Estimates, from a fitted model

# ML-estimated Poisson ratio; ML-estimated θ_D [K]
Ba₃Yb₃Mg₆Pd₄ is 0.31 170
CoGa₀.₅Ni₀.₅ [Pm-3m, cubic] is 0.33 392
NaTiSe₂ is 0.24 277
Ba3HgIr3O10 is 0.33 280
KBi₀.₂₅Sb₀.₇₅P₂Se₆ is 0.28 161
Cs₅SnP₃ [Pnma, orthorhombic] is 0.31 129
EuHoS₀.₀₂CuSe₂.₉₈ is 0.27 219
Pb0.75Ba0.25WO3 is 0.29 324
CdH2Se2 is 0.32 160
Ge₆Sn₅ is 0.25 271
SnCl₄ is 0.28 135
Cs2Zr2AlAs is 0.27 165